Estimates, from a fitted model

Columns: ML-estimated band-gap energy [eV]; ML-estimated highest optical phonon frequency [cm-1]; ML-estimated formation enthalpy [eV/atom]; ML-estimated dielectric constant
Zn1.6Cd1.4P2, 1.00 322 -0.29 20.7
ScCr$_{0.98}$Bi$_{0.02}$O$_{3}$, 2.98 708 -3.13 23.0
Cd$_{2}$Yb$_{2}$RhF$_{12}$ [P$\bar{1}$], 3.84 596 -3.11 7.8
NaTa2PS10, 1.95 630 -0.77 9.3
In$_{4}$Zn$_{6}$SbAg$_{5}$S$_{16}$, 2.25 364 -0.66 9.8
In$_{0.57}$Ga$_{0.43}$NO$_{0.052}$, 1.78 699 -0.39 11.6
InAgSe$_{2.65}$, 1.08 221 -0.40 14.9
Rb$_{0.8}$K$_{0.2}$Pb$_{2}$Br$_{5}$, 3.43 155 -1.24 23.5
ZnHg$_{3}$(OCl$_{2}$)$_{2}$, 2.79 670 -0.94 9.5
Na12Er3Pb5I3O16, 3.03 621 -1.97 13.5
Ba0.999Sr0.001ClI, 5.92 167 -2.58 8.6
ZnCu2PSe4, 1.89 393 -0.39 10.7
Rb$_{2}$Cd$_{3}$(SeO$_{3}$)$_{4}$, 4.63 815 -1.32 8.3
CsMn$_{0.06}$Ni$_{0.94}$I$_{3}$, 1.47 215 -0.91 7.3
PbTe$_{0.6}$Se$_{0.315}$O$_{0.035}$S$_{0.05}$, 0.33 78.7 -0.41 329
Ca$_{3}$GaAs$_{3}$, 1.11 278 -1.10 16.2
K4RbCaZn4As5, 1.03 264 -0.64 12.7
SrLa$_{2}$Zr$_{3}$O$_{10}$ [C222], 5.00 755 -3.77 27.1
Sc$_{2}$FeAlO$_{6}$, 2.54 729 -3.21 19.7
Cs$_{2}$SnBr$_{0.44}$Cl$_{5.56}$, 4.25 315 -1.78 6.4
CaTl$_{3}$In$_{5}$Te$_{6}$S$_{4}$, 1.46 309 -0.64 20.3
CsSb(CrO4)2, 1.89 983 -1.83 8.2
Ta$_{2.1}$Nb$_{0.9}$Br$_{7}$, 0.71 322 -1.00 7.6
TlCd$_{0.1}$Zn$_{1.9}$BCl$_{2}$O$_{3}$, 4.84 1247 -1.80 7.3